Estimates, from a fitted model

# ML-estimated phononic thermal conductivity [W/m·K]; ML-estimated heat of formation [eV/atom]; ML-estimated bulk modulus [GPa]; ML-estimated shear modulus G [GPa]; ML-estimated thermal conductivity [W/(m K)]
ErPPd is 4.11 -1.35 130 61 2.84
SrP0.95Sb0.05 is 2.14 -1.18 49 27.0 1.74
Ni0.54Ru0.46Al is 16.0 -0.71 180 100 71
F-43m ZrCoP is 17.2 -1.17 180 114 11.4
FeSnS3 is 4.47 -0.54 44 25.6 2.54
Al0.44In0.56CuTe2 is 4.17 -0.40 47 21.7 2.83
P-3m1 Hf0.2Zr0.8MnSb2 is 2.64 -0.54 58 39.7 8.7
F-43m GaCr5S8 is 5.7 -0.90 90 39.0 2.51